Surrogate-model predictions

compound, symmetry, case, functional, remark, result
beta-Ga2O3, -, Si–Te defect pair (SiO–TeO), ML-HSE06 hybrid DFT, shallow levels aren't counted, transition level (+4/+2) above E_v 1.95 eV
cubic GaAs, -, Si–Te defect pair (SiGa–TeAs), ML-HSE06 hybrid DFT, shallow levels aren't counted, transition level (+2/0) above E_v 1.22 eV
monoclinic HfO2, P21/c, Ag–F defect pair (Ag_Hf–F_i), ML-predicted HSE06 hybrid DFT, shallow levels aren't counted, double acceptor level (-1/-2) above E_v 1.37 eV
α-quartz SiO2, -, Fe–O defect pair (Fe_Si–O_i), ML-estimated HSE06 hybrid DFT, shallow levels aren't counted, acceptor level (0/-1) above E_v 3.12 eV
sapphire (Al2O3), -, F–Lu defect pair (FO–LuAl), surrogate HSE06 hybrid DFT, shallow levels aren't counted, double acceptor level (-1/-2) above E_v 7.68 eV
monoclinic ZrO2, P21/c, Cd–Ge defect pair (CdZr–GeZr), ML-predicted HSE06 hybrid DFT, shallow levels aren't counted, donor level (+1/0) above E_v 0.56 eV
c-BN, -, Si–Fe defect pair (Si_B–Fe_i), ML-predicted HSE06 hybrid DFT, shallow levels aren't counted, acceptor level (0/-1) above E_v 5.42 eV
diamond cubic Si, Fd-3m, Mg–Sb defect pair (MgSi–SbSi), surrogate HSE06 hybrid DFT, shallow levels aren't counted, acceptor level (0/-1) above E_v 0.32 eV
wurtzite GaN, P63mc, Sn on Ga's site next to interstitial Ni, estimated HSE06 hybrid DFT, shallow levels aren't counted, double donor level (+2/+1) above E_v 1.21 eV